Estimates from a network trained on simulations for real and hypothetical materials

ML-r2SCAN gives Sr<sub>2</sub>Ni<sub>4</sub>ScB<sub>4</sub> (space group C2/m, monoclinic) a bulk resistivity at room temperature of 60 μΩ·cm.
ML-PBEsol with spin–orbit coupling gives NaZr<sub>2</sub>SeTe<sub>2</sub> (space group R-3m, rhombohedral) a bulk resistivity at room temperature of 112 μΩ·cm.
ML-PBEsol predicts that TiSi (space group Pnma, orthorhombic) has a bulk resistivity at room temperature of 19.6 μΩ·cm.
ML-r2SCAN gives YRu<sub>2</sub>Si<sub>2</sub> (space group I4/mmm, tetragonal) a bulk resistivity at room temperature of 14.5 μΩ·cm.